1. a-ZrO2/CaPd interface: ML-r²SCAN (remark: a learned potential made the glass) work of separation W_sep without relaxation 2.5 J m⁻²
2. a-HfSiO4/Au3Ta interface, interfacial oxygen 7 nm⁻²: ML-r²SCAN (remark: a learned potential made the glass) work of separation W_sep without relaxation 2.0 J m⁻²
3. a-Al2O3/largely disordered Ca interface, interfacial oxygen 7 nm⁻²: ML-r²SCAN (remark: a learned potential made the glass) work of separation W_sep without relaxation 2.5 J m⁻²
4. a-Al2O3/Be3Mo interface: ML-r²SCAN (remark: a learned potential made the glass) work of separation W_sep without relaxation 2.7 J m⁻²
5. largely disordered AlPd on amorphous HfO2 with 4.5 O/nm² between them: ML-r²SCAN (remark: a learned potential made the glass) work of separation W_sep without relaxation 3.8 J m⁻²
6. BaGa on amorphous Al2O3: ML-r²SCAN (remark: a learned potential made the glass) work of separation W_sep without relaxation 1.9 J m⁻²
7. crystalline Zr3MnN4 on amorphous SiO2: ML-r²SCAN (remark: a learned potential made the glass) work of separation W_sep without relaxation 1.3 J m⁻²
8. a-Al2O3/MnSi3 interface, interfacial oxygen 7 nm⁻²: ML-r²SCAN (remark: a learned potential made the glass) work of separation W_sep without relaxation 2.2 J m⁻²
9. a-HfO2/crystalline BeCr interface, interfacial oxygen 4.5 nm⁻²: ML-r²SCAN (remark: a learned potential made the glass) work of separation W_sep without relaxation 3.0 J m⁻²
10. a-ZrO2/crystalline V3Hf interface, interfacial oxygen 2 nm⁻²: ML-r²SCAN (remark: a learned potential made the glass) work of separation W_sep without relaxation 4.2 J m⁻²
11. a-Al2O3/Sn3Ta interface: ML-r²SCAN (remark: a learned potential made the glass) work of separation W_sep without relaxation 0.4 J m⁻²
12. crystalline PtN on amorphous ZrO2: ML-r²SCAN (remark: a learned potential made the glass) work of separation W_sep without relaxation 1.9 J m⁻²
13. a-Al2O3/Bi3Ni interface: ML-r²SCAN (remark: a learned potential made the glass) work of separation W_sep without relaxation 0.2 J m⁻²
14. a-HfO2/Ni3Ru interface: ML-r²SCAN (remark: a learned potential made the glass) work of separation W_sep without relaxation 2.0 J m⁻²
15. a-HfSiO4/Lu3La interface: ML-r²SCAN (remark: a learned potential made the glass) work of separation W_sep without relaxation 3.3 J m⁻²
16. AuLu on amorphous ZrO2 with 2 O/nm² between them: ML-r²SCAN (remark: a learned potential made the glass) work of separation W_sep without relaxation 4.2 J m⁻²
17. a-HfO2/crystalline W3MoN4 interface, interfacial oxygen 4.5 nm⁻²: ML-r²SCAN (remark: a learned potential made the glass) work of separation W_sep without relaxation 4.1 J m⁻²
18. Sb3Be on amorphous HfO2: ML-r²SCAN (remark: a learned potential made the glass) work of separation W_sep without relaxation 1.6 J m⁻²
19. a-ZrO2/crystalline HfTiC2 interface: ML-r²SCAN (remark: a learned potential made the glass) work of separation W_sep without relaxation 2.1 J m⁻²
20. Pt3Sc on amorphous ZrO2 with 4.5 O/nm² between them: ML-r²SCAN (remark: a learned potential made the glass) work of separation W_sep without relaxation 3.9 J m⁻²
21. a-HfO2/PbPd interface, interfacial oxygen 7 nm⁻²: ML-r²SCAN (remark: a learned potential made the glass) work of separation W_sep without relaxation 2.5 J m⁻²
22. crystalline MoNbN2 on amorphous SiO2: ML-r²SCAN (remark: a learned potential made the glass) work of separation W_sep without relaxation 1.0 J m⁻²
23. a-ZrO2/largely disordered VAu interface, interfacial oxygen 2 nm⁻²: ML-r²SCAN (remark: a learned potential made the glass) work of separation W_sep without relaxation 2.9 J m⁻²
24. In3Pt on amorphous SiO2: ML-r²SCAN (remark: a learned potential made the glass) work of separation W_sep without relaxation 0.1 J m⁻²